Estimated by a model fitted to DFT

{"formula": "3C-SiC", "case": "complex of B replacing a Si atom and a Mg_Si substitution", "xc": "estimated HSE06", "pair binding energy at total charge -2 [eV]": 0.01}
{"formula": "zinc-blende SiGe", "sg": "F-43m", "case": "Pd on the Si sublattice in the first coordination shell of the C_Si substitutional defect, an ordered alloy", "xc": "ML-predicted HSE06", "remark": "shallow levels aren't counted", "ε(-1/-2) − E_V [eV]": 1.07}
{"formula": "baddeleyite-type HfO2", "case": "interstitial lithium beside selenium in place of one oxygen atom", "xc": "ML-estimated HSE06", "remark": "shallow levels aren't counted", "transition level above valence band (+3/+1) [eV]": 1.67}
{"formula": "zinc-blende GaP", "case": "nearest-neighbour configuration of a single Li atom replacing Ga and substitutional In on the Ga site", "xc": "surrogate HSE06", "remark": "shallow levels aren't counted", "distance of the -1/-2 level below the conduction band [eV]": 1.66}
{"formula": "Al2O3", "case": "Sn_i, q = +2, θ-phase", "xc": "ML-estimated r2SCAN", "migration barrier [eV]": 1.2}
{"formula": "MgO", "sg": "Fm-3m", "case": "Hf on Mg's site next to Sr on Mg's site", "xc": "ML-HSE06", "Fermi-level-dependent binding energy at the valence band's top [eV]": -0.17}
{"formula": "low quartz (SiO2)", "case": "extra, interstitial hydrogen atom next to a potassium interstitial", "xc": "ML-estimated HSE06", "binding energy of the neutral pair [eV]": 4.64}
{"formula": "zinc-blende BAs", "case": "vacancy-assisted Ba on B sites (with V_B) with charge -2", "xc": "ML-estimated r2SCAN", "migration enthalpy [eV]": 3.65}
{"formula": "β-Ga2O3", "sg": "C2/m", "case": "complex of substitutional copper on the gallium sublattice and a missing gallium atom", "xc": "estimated HSE06", "stabilization energy of the pair in Cu_Ga(-1) + v_Ga(-3) → Cu_Ga–v_Ga(-4) [eV]": -0.49}
{"formula": "CaF2", "sg": "Fm-3m", "case": "substitutional germanium on the calcium sublattice next to a missing fluorine atom", "xc": "ML-HSE06", "reaction energy gain for Ge_Ca(+2) + v_F(+1) → Ge_Ca–v_F(+3) [eV]": -0.44}
{"formula": "LiTaO3", "sg": "R3c", "case": "migration of interstitial Pt, rhombohedral, charge +4", "xc": "ML-estimated r2SCAN", "rate-limiting migration barrier [eV]": 2.93}
{"formula": "bulk hexagonal BN", "case": "nearest-neighbour configuration of B occupying one N site and Mn occupying one B site", "xc": "surrogate HSE06", "remark": "shallow levels aren't counted", "ε(0/-1) above the valence band maximum [eV]": 3.7}